ordered Sn$_{0.5}$Ge$_{0.5}$AuS$_{2}$ in No. 23, T = 300 K
functional: ML-r²SCAN+rVV10
median lifetime of heat-carrying phonons: 9.9 ps

Rh$_{2}$S$_{3}$O$_{12}$ in No. 148, T = 300 K
functional: ML-r²SCAN+rVV10
median lifetime of heat-carrying phonons: 2.72 ps

MnMo(BO3)2 in P3m1, calculated at 300 K
functional: ML-r²SCAN+U
median lifetime of heat-carrying phonons: 9.2 ps

CdZn$_{2}$Te$_{3}$O$_{12}$ in No. 3, T = 300 K
functional: ML-r²SCAN+U
median lifetime of heat-carrying phonons: 10.4 ps